Crystal	Space group	Case	Theory	Remark	Result
GdB2 on AlSb(001)	-	-	ML-r2SCAN	-	interfacial energy 0.56 J m⁻²
Sr3Ag5	R-3m	-	ML-r2SCAN	-	intrinsic resistivity at 300 K 18.0 μΩ cm
orthorhombic titanium tin silicide (TiSnSi)	Cmcm, No. 63	(010) face	ML-RPBE	-	energy of hydrogen adsorption with the revised Perdew–Burke–Ernzerhof (RPBE) functional 0.16 eV
tetragonal uranium gallium carbide (U2GaC2)	I4/mmm, No. 139	-	ML-r2SCAN+rVV10	-	formation energy per atom -0.35 eV per atom
a-Se0.49In0.32S0.19	-	-	ML-r2SCAN with HSE06's shift	a learned potential made the glass; this method failed a lab check	estimated Tauc-plot optical bandgap 1.46 eV
triclinic lanthanum tantalum niobium oxide (La3Ta2NbO12)	P-1, No. 2	(212) face, from the bulk band edges	ML-HSE06	-	VBM depth below vacuum 7.60 eV
cubic titanium aluminum carbide (Ti3Al2C)	P4_132, No. 213	Al and Ti on each other's sites, charge: 0	ML-r2SCAN	-	swap energy ΔE_swap for two nearby atoms 2.11 eV
a-S0.74Si0.18Sb0.08	-	-	an ML model of a learned potential	-	ρ 2.16 g/cc
amorphous Al72Si15Sc13 oxide	-	-	ML-HSE06	a learned potential made the glass	estimated energy gap including band tails 5.47 eV
W3Cd–amorphous SiO2 interface	-	-	ML-r2SCAN	a learned potential made the glass	unrelaxed W_sep 0.66 J m⁻²
monoclinic ordered IrAs0.75Sb0.25	Pm, No. 6	-	ML-r2SCAN	-	formation energy per atom -0.22 eV per atom
orthorhombic yttrium cobalt antimonide (Y12Co5Sb)	Immm, No. 71	(101) face	ML-r2SCAN	-	electron work function 3.34 eV
amorphous Si48La21Zn19Fe12 oxide	-	-	ML-r2SCAN+rVV10	a learned potential made the glass	ρ 4.14 g/cc
Cd2SSe2 (2L)	-	-	ML-r2SCAN+rVV10	this method failed a lab check	separation work 0.318 J m⁻²
orthorhombic Ba-Sr-Hf-Sc compound Ba2Sr4Hf9Sc3	Amm2, No. 38	-	ML-r2SCAN	-	shear modulus G 19.9 GPa
rhombohedral lithium niobate	R3c, No. 161	Nb-site W (W_Nb), growth conditions giving the lowest defect formation energy	ML-r2SCAN with HSE06 band edges	further charges may be stable	formation energy with the Fermi level at midgap -1.60 eV
orthorhombic Y-Al-Ni-Rh compound Y2Al7Ni2Rh6	Pnma, No. 62	-	ML-r2SCAN	-	unscreened plasma frequency 2.96 eV
orthorhombic BeB2C4	Pmma, No. 51	-	ML-r2SCAN	-	αV/3 at 300 K 3.3 10⁻⁶/K
trigonal dicobalt nitride	P-3m1, No. 164	-	ML-r2SCAN	-	intrinsic resistivity at 300 K 32.3 μΩ cm
a-W0.68Si0.23B0.09O2.63	-	-	ML-r2SCAN+rVV10	a learned potential made the glass	energy of formation -2.36 eV per atom
SrSnO3/LaAlxSc1−xO3 (x = 0.25), strained to KTaO3 (001)	-	-	an ML model of a dielectric-dependent hybrid + SOC	this method failed a lab check	conduction band step from SrSnO3 to LaAl0.25Sc0.75O3 2.51 eV
amorphous SiO2/HfO2 interface modified by an oxide layer of 50 at.% Ba and 50 at.% V on a cation basis	-	-	ML-r2SCAN	a learned potential made the glass; this method failed a lab check; the HfO2 is largely crystalline	ΔVt -0.775 V
KHoS2(10-14)/SrNiF6(11-20) junction	-	-	ML-r2SCAN+rVV10	this method failed a lab check	interface separation energy 1.00 J m⁻²
amorphous aluminum silicon yttrium scandium oxynitride (Al0.39Si0.36Y0.19Sc0.06O0.84N0.56)	-	-	ML-HSE06	a learned potential made the glass	estimated energy gap including band tails 4.18 eV
tetragonal ordered BeSe0.5S0.5	P-42c, No. 112	-	ML-HSE06	-	ε∞ 5.23
cubic GeTe2O6	Pa-3, No. 205	-	ML-r2SCAN	-	αV/3 at 300 K 8.1 10⁻⁶/K
BaS3(100) deposited on MgGeAs2(100)	-	-	ML-r2SCAN+rVV10 with HSE06 band edges	-	valence band step from MgGeAs2 to BaS3 -0.84 eV
amorphous Al0.6Mg0.4O0.95N0.24 on top of InAs	-	-	ML-r2SCAN with hybrid band edges	a learned potential made the glass; this method failed a lab check	conduction band step from InAs to Al0.6Mg0.4O0.95N0.24 2.95 eV
monoclinic Mo2La2SO12	P2_1/c, No. 14	(10-1) face	ML-r2SCAN	-	VBM depth below vacuum 7.71 eV
triclinic copper manganese fluoride (CuMn2F6)	P-1, No. 2	-	ML-HSE06	-	ε∞ 2.47
rhombohedral sodium zirconium carbide (NaZr6C2)	R-3m, No. 166	-	ML-r2SCAN	-	K0 69 GPa
Sc3Au	Pnma	-	ML-r2SCAN	-	unscreened plasma frequency 1.36 eV